Estimates for ideal, clean interfaces

Formula  Functional  Remark  Work of separation per unit area [J/m2]
Ag (100) [Fm3̄m] on top of B₁₃C₂ (011̄5) [R3̄m]  ML-r2SCAN+rVV10  -  2.17
Co₂FeAl (110) [Fm3̄m] on top of BaZrN₂ (001) [P4/nmm]  ML-r2SCAN+rVV10  this method failed a lab check: work of separation  1.04
SiC₂N₄ (110) [Pn3̄m] on top of KO (110) [Cmce]  ML-r2SCAN+rVV10  -  0.6
Cr₅B₃ (112) [I4/mcm] on top of ZrPtGe (100) [Pnma]  ML-r2SCAN+rVV10  -  4.62
La₂BiO₂ (101) [I4/mmm] on top of ThSiO₄ (100) [I4₁/amd]  ML-r2SCAN+rVV10  this method failed a lab check: work of separation  1.09
ZrB₂ (101̄1) [P6/mmm] on top of V₆Si₅ (010) [Ibam]  ML-r2SCAN+rVV10  -  3.92
Mo₂C (010) [Pbcn] on top of Nb₃Pt (110) [Pm3̄n]  ML-r2SCAN+rVV10  -  5.23
B (011̄2) [R3̄m] on top of RuIn₃ (001) [P4₂/mnm]  ML-r2SCAN+rVV10  -  2.81